Approximate values from a learned model for known or invented materials:

[an ML model of the study of adsorption in HSE06+D4 (starting from r2SCAN's structures)] (21-34) As2Cu5Ge3 surface (R-3m, no. 166): adsorption energy ΔE_S calculated with HSE06+D4 = -0.56 eV
[ML-r²SCAN] (010) TlCoO4 surface (P2/c, no. 13): valence band maximum below the vacuum level = 6.79 eV
[ML-r2SCAN+rVV10 with HSE06 band edges] Pm-3m RuAl(111) on top of Cmce Bi2TeO6(010) (remark: this method failed a lab check): Φ_Bn = 0.34 eV
[ML-r²SCAN] (11-20) Ni2Be3Si surface (P3m1, no. 156): surface energy per unit area = 1.85 J m-2
[ML-r2SCAN+rVV10] SiO2-doped Ga2O3 glass (18.2 mol% SiO2) (remark: a learned potential made the glass): gravimetric density = 4.88 g/cm^3
[ML-r²SCAN] (11-20) NaCaI3 surface (R-3, no. 148): valence band maximum below the vacuum level = 6.67 eV
[ML-r2SCAN and r2SCAN+rVV10] Y2SbO5 (P2_1, no. 4): ε_∞ = 4.41
[ML-r2SCAN+rVV10] Cs2NaCaBr5 (Cmc21): m_h* = 5.9 m₀
[an ML model of a learned potential] Se61Sb23Te16 glass: specific mass = 5.15 g/cm^3
[ML-r2SCAN+rVV10] KHSeO5·H2O (C2/c, no. 15): shear modulus μ = 11.1 GPa
[ML-r2SCAN+U] Ba4Mn9Zn3Ni4O29 (P1, no. 1): m_h* = 11.1 m₀
[ML-HSE] AgGaGeS4 (I-4, no. 82), Fe-on-Ga substitution (remark: further charges may be stable): (-/0) defect level above the top of the valence band = 1.40 eV
[ML-r²SCAN] NiAl2O4 (Fd-3m): ε(0) = 9.2
[ML-r²SCAN] (213) VGa4Co surface (P4/mmm, no. 123): surface energy per unit area = 1.34 J m-2
[an ML model of a dielectric-dependent hybrid+SOC] PbTiO3/LaGa0.5Sc0.5O3 on NaNbO3(001) (remark: this method failed a lab check): CBM of LaGa0.5Sc0.5O3 relative to PbTiO3 = 3.10 eV
[ML-r2SCAN+rVV10] Na2SeAs (R-3m, no. 166): shear modulus μ = 15.9 GPa
[ML-r2SCAN+rVV10] C9H7BN10 (P-1, no. 2): m_h* = 11.9 m₀
[ML-r²SCAN] Ti3SiB (Cmcm, no. 63): estimated band-gap energy = 0.00 eV
[ML-HSE] ZnS (P6_3mc, no. 186), Cl-on-S substitution (remark: further charges may be stable): (-/0) defect level above the top of the valence band = 3.39 eV
[ML-r2SCAN+rVV10] U4RuWN9 (P63/mmc): shear modulus μ = 122 GPa
[an ML model of a dielectric-dependent hybrid+SOC] PbTiO3–SrZrO3 heterointerface on a (001) LaAlO3 substrate (remark: this method failed a lab check): VBM of PbTiO3 relative to SrZrO3 = 1.61 eV
[an ML model of the study of adsorption in HSE06 (starting from r2SCAN's structures)] (001) TcRh3O8 surface (Immm, no. 71): adsorption energy E_ads of O at the HSE06 level = 1.89 eV
[ML-r2SCAN+rVV10] (100) BaNd2ZrCuPbO8 surface (P2_1, no. 4): surface energy per unit area = 1.09 J m-2
[ML-r²SCAN] BaPb3Br4F4 (C2/m): estimated band-gap energy = 3.69 eV